Estimated by a model fitted to DFT

Q: What does ML-estimated r2SCAN+rVV10 give for Fm-3m Co2FeSi(110) on I-42d CuGaSe2(101) (remark: this method failed a lab check: work of separation)?
A: The work of separation W_sep is 1.62 J m-2.

Q: What does ML-estimated r2SCAN+rVV10 give for Fm-3m HoS(100) on P63/mmc Re(10-10)?
A: The work of separation W_sep is 2.36 J m-2.